# Approximate values from a learned model for materials that may not exist

ML-r²SCAN run on crystalline Ti3Ta/HfSiO4 interface (remark: a learned potential made the glass) finished: unrelaxed work of separation = 3.41 J/m²
ML-r²SCAN run on crystalline Mo3TaNb4 on amorphous HfO2 with 4.5 O/nm² between them (remark: a learned potential made the glass) finished: unrelaxed work of separation = 3.05 J/m²